Approximate values from a learned model.

When Ga at infinite dilution in elemental manganese (P4₁32, #213) is calculated with ML-r²SCAN, the heat of solution ΔH_sol from the pure element is -0.6 eV.
When Ima2 Sr2In2O5(100) on Fd-3m TiW(110) [bcc (110)] is calculated with ML-r2SCAN+rVV10 (remark: this method failed a lab check), the work of separation is 4.0 J m-2.
When the interface between Ta₂B and 4H-SiC (0001) is calculated with ML-r2SCAN with HSE06 band edges (remark: this method failed a lab check), the n-type SBH is 1.0 eV.
We ran an ML model of a dielectric-dependent hybrid + spin-orbit coupling on the interface of PbTiO₃ with PbSnO₃ (substrate: SrHfO₃(001)) (remark: this method failed a lab check) and found that its ΔEv (PbTiO₃ relative to PbSnO₃) is 0.6 eV.
We ran ML-r2SCAN+rVV10 on P-3m1 CaMg₂Sb₂ (0001) on a P6₃mc CdSe (0001)A substrate (remark: this method failed a lab check) and found that its work of separation is 0.9 J m-2.
When Cu₆PtMg₅ (Immm, #71) is calculated with ML-r²SCAN, the G is 38 GPa.
We ran ML-r2SCAN+rVV10 with HSE06 band edges on Cr(110) on LiTaO3(10−10) (lithium niobate structure) and found that its n-type SBH is 0.8 eV.
We ran ML-r²SCAN on Sm₂C₃N₆ (C2/m, #12) and found that its static dielectric constant κ is 11.